Estimates, from a fitted model

Columns: ML-estimated band-gap energy [electron volts]; ML-estimated enthalpy of formation [eV/atom]; ML-estimated shear modulus [gigapascals]
KI0.8Cl0.2, 6.13 -1.80 6.4
Ca4TaGaO8, 4.77 -3.17 68
GaAs0.08P0.92, 2.16 -0.51 54
Cs0.5Rb0.5Lu7S11 [Cmce], 2.04 -2.22 29
Mn0.9Hg0.1Sb2Se4 [C2/m], 0.55 -0.41 12
InP0.79Sb0.21, 0.91 -0.29 30
CsPbI0.9Br2.1, 2.20 -1.31 7.3
PI2.7F0.3, 2.55 -0.28 5.1
Tl2Ag2GeS4 [Ibam], 2.07 -0.34 12
Ca0.73Mn0.27GeN2, 2.70 -0.73 64
SnAg8Te5, 0.49 -0.16 13
CdSe0.3Te0.7, 1.40 -0.57 15
Ba2SiSe4 [P21/m], 3.02 -1.70 16
KZnAs0.05P0.95, 1.69 -0.57 27
MnGd2MoO6, 0.84 -2.92 64
Te0.1Ti2.9O6, 3.14 -3.20 90
PrB2BrO4, 5.36 -2.92 37
HgAl4As4S, 1.92 -0.58 35
Sm4AlSbS9, 2.22 -1.82 30
Ba7(SnN3)5, 1.54 -0.46 40
AlZnSbSe [R3m], 1.73 -0.57 29
Ta0.5Hf0.3N0.7O1.5, 2.64 -2.44 76
Rb3As1.8P0.2Se4, 1.94 -0.85 6.9
AlTeSn, 1.24 -0.37 16